Estimates only: a machine-learned model predicted what each named method would give, and no value below is a calculation or measurement. Some random noise has been added.

Our ML-HSE estimate of the association energy (isolated defects minus complex) for neutral pair from neutral constituents for a defect pair of an interstitial N atom and an interstitial W atom (N<sub>i</sub>–W<sub>i</sub>) in zircon-type HfSiO<sub>4</sub> is 6.26 eV.
Note that the ML-HSE binding energy (positive if they attract) (between neutral defects) for H on O's site next to Zr on Sc's site in cubic Sc2O3 (Ia-3) is 2.10 eV.
In this work, the work of separation for the Cr(110)/HfO2(111) (baddeleyite structure) interface after the addition of 8.2 fluorine atoms per square nanometre (remark: this method failed a lab check: a work of adhesion's change between two substrates) at the ML-r²SCAN+rVV10 level is 1.36 J m⁻².
In the ML-r²SCAN description of an extra platinum atom between lattice sites at the Er5Si3 (Mn5Si3 type)/Si(001) interface (remark: an idealized interface), the segregation energy is about -3.2 eV.
For interstitial Fe next to interstitial Ru in diamond-cubic Ge (Fd-3m), we find the ML-HSE binding energy (positive if they attract) (between neutral defects) to be 1.1 eV.
Here the work of adhesion (energy per area to part the interface into relaxed surfaces, leaving the impurity where the energy is lower) for Sn(100) deposited over manganese impurities at 2.9e14 cm⁻² on WSi2(001) (molybdenum disilicide type) (remark: this method has passed no lab check, and failed one on pairs that react) is given by ML-r²SCAN+rVV10 as about 2.3 J m⁻².
Property: work of separation; system: the Cu(001)/TiSi-terminated Ti5Si3(10-11) (Mn5Si3 type) interface after the addition of boron at an areal density of 11.5 nm^-2 (remark: this method has passed no lab check, and failed one on pairs that react); ML-r²SCAN+rVV10 value: about 2.9 J m⁻².
With ML-r²SCAN, the bulk-to-interface transfer energy (dopant energy at the best interface site minus that in the semiconductor) for the zirconium interstitial at the junction of Pt2Si and Si(110) (remark: an idealized interface) is about -2.2 eV.
The table lists the ML-HSE E<sub>bind</sub> for neutral pair from neutral constituents (energy cost of separating the pair) for a vanadium atom occupying a silicon lattice site adjacent to a copper atom occupying a silicon lattice site in zincblende SiGe (ordered alloy phase) as 1.0 eV.
Entry for Ti on the Cd site complexed with a Cd vacancy defect (Ti_Cd–Vac_Cd) in cubic cadmium(II) telluride: ML-HSE complex binding energy (positive = bound) for neutral pair from neutral constituents = about 1.6 eV.
Here the work of separation after relaxation for the Al(111)/HfO2(101) (tetragonal zirconia structure) stack with phosphorus at 1/4 monolayer coverage between the layers (remark: this method failed a lab check: a work of adhesion's change between two substrates) is given by ML-r²SCAN+rVV10 as 1.0 J m⁻².
Within the ML-HSE approximation, the pair binding energy (neutral defects, isolated defects minus complex) for a Li interstitial complexed with a Te substitutional on O in beta-Ga$_2$O$_3$ takes the value about -0.5 eV.
Q: What is the ML-r²SCAN energy of segregation (dopant at the optimal interface site minus dopant in the semiconductor) for substitutional selenium on the Si site located at the SiGe(001)/Sr boundary (remark: an idealized interface)? A: -3.8 eV.
Result for the In(101)/SrMoO3(110) (cubic perovskite type) boundary decorated with 7.2 boron atoms per square nanometre (remark: not checked against measurements), ML-r²SCAN level, relaxed work of separation (impurity left on the energetically preferred surface): about 0.9 J m⁻².
The short answer is that the ML-r²SCAN+rVV10 separation energy per unit area (after relaxation, impurity kept on the side that minimizes the energy) for LiTaO3(11-20) (lithium niobate type) covered first with 6.2e14 atoms/cm² of carbon and then with Ni(111) (remark: this method failed a lab check: a work of adhesion's change between two substrates) is about 1.0 J m⁻².
In the case of a layer of Fe(110) on a substrate of Co-terminated CoSi(111) (FeSi type) with nitrogen at a coverage of 3/4 ML sandwiched between them (remark: not checked against measurements), the work of separation after relaxation from ML-r²SCAN is 2.43 J m⁻².
For a vacancy of Hf next to Ge on Zr's site in HfZrO4 (Pc, an ordered alloy), the association energy (isolated defects minus complex) for neutral defects expected from ML-HSE is about -0.20 eV.
For a vacancy whose nearest neighbours include one Ga in diamond-cubic Ge (Fd-3m) after capturing one silver atom in an interstitial position, ML-HSE gives the interstitial trapping energy (energy before capture minus energy after, neutral charge states throughout) as about 3.9 eV.
